Properties predicted by machine learning for possibly hypothetical materials.

With ML-r2SCAN+rVV10, we obtain for AsPSe3 [Ima2] a hole effective mass of 1.30 m_e.

With ML-r2SCAN with HSE06 band edges, we obtain for H in an interstitial position in gudmundite (FeSSb) (remark: further charges may be stable) a charge-state transition level (+/0) referenced to the VBM of 0.97 eV.

With ML-r2SCAN meta-GGA, we obtain for Ru2TaTi [Fm-3m] a formation energy from the elements of -0.61 eV/atom.

With ML-r2SCAN+rVV10, we obtain for P63/mmc Zr2N2S(0001) on I41/amd YSi2(103) (remark: this method failed a lab check) an ideal work of separation (W_sep) of 1.23 J/m2.

Calculations on Pn-3m Cu2O(110) on I4/mmm Rb2HgO2(001) with ML-r2SCAN+rVV10 with HSE06 band edges yield a valence band offset E_v(Cu2O) − E_v(Rb2HgO2) of 1.93 eV.

With ML-r2SCAN+rVV10, we obtain for amorphous Ge-doped HfO2 (11 cation % Ge) (remark: a learned potential made the glass) a ΔE_form of -3.51 eV/atom.

With ML-r2SCAN+rVV10 with HSE06 band edges, we obtain for monolayer ZrNCl on Ni(100) (remark: this method failed a lab check) a Schottky barrier Φ_n of 0.06 eV.

With ML-r2SCAN meta-GGA, we obtain for Ga2Sc3Y [Pmc21] a B_0 of 70 GPa.

Calculations on CrKNaS4Sc [P-3m1] with ML-r2SCAN+rVV10 yield a B_0 of 59 GPa.

With ML-r2SCAN meta-GGA, we obtain for amorphous Al-N-H-C (30 at.% N, 16 at.% H and 4 at.% C, balance Al, ρ = 2.497 g/cm³) (remark: a learned potential made the glass) a zero-frequency dielectric constant of 8.8.

Calculations on Ca(001) on Nb2C(0001) (anti-CdI2 structure) with ML-r2SCAN+rVV10 (remark: this method failed a lab check) yield a separation work of 2.02 J/m2.

With ML-r2SCAN with hybrid band edges, we obtain for GaN covered by a-Sc0.6P0.4O1.16N0.5 (remark: a learned potential made the glass; this method failed a lab check) an electron tunneling barrier of 2.38 eV.